## BaZn2As2 (Pnma), C on As's site, in the growth that favours it most
ML-r2SCAN with HSE06 band edges results
remark: further charges may be stable
defect formation energy E^f for a mid-gap Fermi level: 2.3 eV

## fcc nickel, rhodium dissolved at low concentration
ML-r²SCAN results
enthalpy of solution from the pure element: 0.2 eV

## CoNi6Ir2 (No. 12)
ML-r²SCAN results
Drude plasma energy ħΩ_p: 4.4 eV

## Ca2AuCu (No. 11)
ML-r²SCAN results
room-temperature resistivity: 12 μΩ cm

## Ba6Ca6In2Ga3Sn18 (No. 225)
ML-r²SCAN results
Drude plasma energy ħΩ_p: 2.0 eV

## AlO(NO3) (Pnma)
ML-r²SCAN results
ε_inf: 2.6

## cubic NdMg2 (110)/trigonal GaPO4 (10-12) stack, coincidence cell 3
ML-r2SCAN+rVV10 with HSE06 band edges results
remark: this method failed a lab check; 4f levels left out
n-type Schottky barrier height: 1.2 eV

## Ba2SrTaSe6 (No. 14)
ML-r²SCAN results
B0: 41 GPa